Rough figures, taken from calculations and perturbed at random

| Formula | Symmetry | System | Functional | Remark | Result |
|---|---|---|---|---|---|
| InGaZnO4 | P2/m | In vacancy directly beside one Sn atom in place of a host In atom, an ordered alloy | approximate HSE06 | Sn_In–v_In(+2) can rearrange into a lower defect; the host may rearrange around Sn_In–v_In(+2); a lower state of Sn_In–v_In(+2) may be missing; the host may rearrange around Sn_In–v_In(+1) | charge transition level (+2/+1) below the conduction band minimum 2.66 eV |
| HfZrO4 | Pc | Sc-on-Hf substitution immediately neighbouring one Al atom in place of a host Hf atom, an ordered alloy | approximate HSE06 | - | binding energy (positive if they attract) (Al_Hf(-1) + Sc_Hf(-1) → Al_Hf–Sc_Hf(-2)) 0.13 eV |
| hafnon (HfSiO4) | - | substitutional aluminum on the silicon sublattice paired with phosphorus in place of one silicon atom | approximate HSE06 | Al_Si–P_Si(-2) has rearranged away from the named sites | association energy for Al_Si(-1) + P_Si(-1) → Al_Si–P_Si(-2) -0.5 eV |
| β-Ga2O3 | - | one H atom in an interstitial position directly beside a single S atom replacing O | approximate HSE06 | - | binding energy (positive if they attract) (S_O(+2) + H_i(+1) → S_O–H_i(+3)) -0.43 eV |
| m-ZrO2 | - | Cl_O substitutional defect as a nearest neighbour of one O atom in an interstitial position | approximate HSE06 | Cl_O–O_i(+5) has rearranged away from the named sites; the host may rearrange around Cl_O–O_i(+5); Cl_O–O_i(+5) may not be converged; the host may rearrange around Cl_O(+3) | pair binding energy (Cl_O(+3) + O_i(+2) → Cl_O–O_i(+5)) 0.17 eV |
| α-quartz SiO2 | - | substitutional F on the O sublattice beside a F atom occupying an O site | approximate HSE06 | - | binding energy (positive if they attract) (F_O(-1) + F_O(+1) → F_O–F_O(0)) 2.81 eV |
| monoclinic HfO2 | P21/c | Al on Hf's site next to a vacancy of O | approximate HSE06 | - | defect-pair binding energy for Al_Hf(0) + v_O(+2) → Al_Hf–v_O(+2) 1.25 eV |
| wurtzite AlN | - | substitutional Hf on the Al site immediately neighbouring a single C atom replacing N | approximate HSE06 | - | transition level above valence band (0/-1) 5.25 eV |
| cubic In2O3 | - | nearest-neighbour pair of a single Mg atom replacing In and the Zr_In substitutional defect | approximate HSE06 | - | binding energy for all-neutral constituents 2.62 eV |
| BN | - | Zr on the B site paired with a B vacancy, q = -2, zinc-blende | approximate r2SCAN | - | activation energy for migration (in all three dimensions) 4.92 eV |
| diamond cubic Si | Fd-3m | C_i interstitial beside Au substituting for Si | approximate HSE06 | Au_Si–C_i(-1) can rearrange into a lower defect; Au_Si–C_i can rearrange into a lower defect | transition level above valence band (-1/-2) 1.1 eV |
| beta-Si3N4 | - | B on the Si sublattice in the first coordination shell of Mg on the Si sublattice | approximate HSE06 | - | transition level for 0/-2 relative to the VBM 1.65 eV |
| 2H-MoS2 | P63/mmc | F in place of one S atom next to W replacing a Mo atom | approximate HSE06 | - | ε(0/-1) referenced to the valence band edge 1.44 eV |
| Pt | Fm-3m | Pd hopping via vacancies, fcc, on Pt's site, paired with a vacancy of Pt | approximate r2SCAN | - | long-range migration barrier (in all three dimensions) 1.65 eV |
| corundum (Al2O3) | - | F occupying one O site in the first coordination shell of C occupying one Al site | approximate HSE06 | C_Al–F_O(-4) can rearrange into a lower defect; C_Al–F_O(-4) has rearranged away from the named sites; C_Al–F_O(-4) may not be converged; C_Al–F_O can rearrange into a lower defect; the host may rearrange around C_Al(-3) | fixed-charge binding energy for C_Al(-3) + F_O(-1) → C_Al–F_O(-4) 5.45 eV |
| zinc-blende ZnS | - | Ru interstitial with charge +2 | approximate r2SCAN | If the spin changes on the way, to 2 unpaired electrons, the barrier in r2SCAN in the smaller cell could be as low as 1.80 eV; If the spin changes on the way, to 4 unpaired electrons, the barrier in r2SCAN could be as low as 1.71 eV; If the spin changes on the way, to 4 unpaired electrons, the barrier in HSE06 could be as low as 1.87 eV | migration energy (in all three dimensions) 1.84 eV |
| wurtzite BeO | - | B-on-Be substitution adjacent to the O monovacancy | approximate HSE06 | B_Be–v_O(-3) can rearrange into a lower defect; B_Be–v_O can rearrange into a lower defect | location of ε(-1/-3) above the valence band edge 8.03 eV |
| wurtzite GaN | - | vacancy left by a missing N atom adjacent to Cd on the Ga sublattice | approximate HSE06 | - | equilibrium binding energy at the conduction band's bottom 1.38 eV |
| zincite (ZnO) | - | nearest-neighbour pair of the Zn vacancy and one Cl atom in place of a host O atom | approximate HSE06 | - | defect-pair binding energy for Cl_O(+1) + v_Zn(-1) → Cl_O–v_Zn(0) 1.5 eV |
| orthorhombic Si2N2O | - | C_N-V_O complex | approximate HSE06 | - | ε(+2/+1) − E_V 0.49 eV |
| quartz-type GeO2 | - | Hf-on-Ge substitution adjacent to the O monovacancy | approximate HSE06 | - | neutral complex dissociation energy -0.47 eV |
| Cu | Fm-3m | Cu-site W with an adjacent Cu vacancy, fcc | approximate r2SCAN | - | energy barrier for diffusion (excluding formation) (in all three dimensions) 1.29 eV |
| sphalerite ZnSe | - | vacancy left by a missing Se atom adjacent to an empty Zn lattice site | approximate HSE06 | - | thermodynamic +1/0 level above the valence band -0.17 eV |
| cubic AlAs | - | C on As's site next to a vacancy of Al | approximate HSE06 | C_As–v_Al(0) can rearrange into a lower defect; C_As–v_Al can rearrange into a lower defect; v_Al(+1) can rearrange into a lower defect; v_Al can rearrange into a lower defect | binding energy (positive if they attract) (C_As(-1) + v_Al(+1) → C_As–v_Al(0)) 0.16 eV |
| Rh | Fm-3m | vacancy-mediated zirconium diffusion, fcc, on Rh's site, paired with a vacancy of Rh | approximate r2SCAN | - | diffusion barrier (in all three dimensions) 1.96 eV |
| rock-salt MgO | - | Li substituting for Mg next to a Li atom occupying a Mg site | approximate HSE06 | - | energy of the 0/-1 transition above the valence band top 0.56 eV |
| zircon, ZrSiO4 | - | interstitial H next to interstitial H | approximate HSE06 | - | defect-pair binding energy for H_i(+1) + H_i(+1) → H_i–H_i(+2) -0.2 eV |
| 4H-SiC | P63mc | F substituting for C in the first coordination shell of substitutional Al on the Si site | approximate HSE06 | - | Fermi-level-dependent binding energy at mid-gap 1.06 eV |
| alpha-Ge | - | complex of one Sn atom in place of a host Ge atom and the As-on-Ge substitution at nearest-neighbour separation | approximate HSE06 | - | binding energy (positive if they attract) (As_Ge(+1) + Sn_Ge(0) → As_Ge–Sn_Ge(+1)) 0.14 eV |
| ZnTe | F-43m | nearest-neighbour configuration of one H atom in an interstitial position and the Te monovacancy | approximate HSE06 | the host may rearrange around v_Te–H_i(-1); v_Te–H_i can rearrange into a lower defect; v_Te can rearrange into a lower defect | binding energy for E_F pinned at the conduction band's bottom 1.69 eV |
| CuAu-type InGaAs2 | - | Te at a site normally held by As and the H_i defect on neighbouring sites, an ordered alloy | approximate HSE06 | the host may rearrange around Te_As–H_i(0) | binding energy (positive if they attract) (Te_As(+1) + H_i(+1) + 2 e⁻ → Te_As–H_i(0)) 0.44 eV |
| anatase TiO2 | I41/amd | aluminum on the titanium site paired with an Y_Ti substitution | approximate HSE06 | the host may rearrange around Al_Ti–Y_Ti(+1); a lower state of Al_Ti–Y_Ti(+1) may be missing; the host may rearrange around Y_Ti(+1) | pair binding energy (Al_Ti(0) + Y_Ti(+1) → Al_Ti–Y_Ti(+1)) 0.65 eV |